Crystal & Space group & Case & Functional & Heat of solution from its element [eV] \\
\hline
C & P63/mmc & dilute Si solute & ML-r2SCAN+rVV10 & 4.62 \\
Zr & P6/mmm & dilute Ca impurity & ML-r2SCAN & 1.03 \\
Ta & Im-3m & dilute Zr solute & ML-r2SCAN & 0.67 \\
face-centered cubic Pt & - & dilute Fe impurity & ML-r2SCAN & -1.36 \\